# Surrogate-model predictions for known or invented materials (not first-principles results)

We ran ML-GGA-PBEsol on tetragonal B2CdMgPd4 [I-42m, #121] and found that its theoretical density is 8.78 g/cm³. When monoclinic CaNiO6VY [Pc, #7] is calculated with ML-r2SCAN+U, the theoretical density is 5.12 g/cm³. We ran ML-r2SCAN meta-GGA on monoclinic Ni2Si3Sr5 [Pm, #6] and found that its theoretical density is 3.84 g/cm³. We ran ML-r2SCAN meta-GGA on CaIr3Ga2 [P6/mmm] and found that its theoretical density is 12.2 g/cm³.